Surrogate-model predictions

compound	functional	remark	result
P6/mmm HfB2(11-20) on a P63/mmc AlTi4N3(0001) substrate	ML-r2SCAN+rVV10	-	work per unit area to separate the interface into two free surfaces 4.83 J m⁻²
Pnma SrSnO3(001) on Pnma LaScO3(100)	ML-r2SCAN+rVV10	-	work per unit area to separate the interface into two free surfaces 3.01 J m⁻²
CoAl(110)/LaGaO3(100) (orthorhombic perovskite type)	ML-r2SCAN+rVV10	this method failed a lab check: a work of adhesion's change between two substrates	reversible work per unit area to separate the interface into two free surfaces 1.67 J m⁻²
I4/mcm Mo5Ge3(100) on a Fm-3m Pd(100) substrate	ML-r2SCAN+rVV10	-	work per unit area to separate the interface into two free surfaces 3.62 J m⁻²
P63/mmc Cd(10-11) on a Pm-3n Mo3Ga(111) substrate	ML-r2SCAN+rVV10	-	work per unit area to separate the interface into two free surfaces 2.82 J m⁻²
Pm-3m Pd3Sn(100) on a P4/mmm CuAu(110) substrate	ML-r2SCAN+rVV10	-	work per unit area to separate the interface into two free surfaces 3.17 J m⁻²
Pm-3m MgPd(110) on a P-6m2 NbN(10-10) substrate	ML-r2SCAN+rVV10	-	work per unit area to separate the interface into two free surfaces 1.93 J m⁻²
P-4m2 AlInAs2(001) [zincblende (100)] on a Cmcm Sr3Sn2O7(100) substrate	ML-r2SCAN+rVV10	-	work per unit area to separate the interface into two free surfaces 1.01 J m⁻²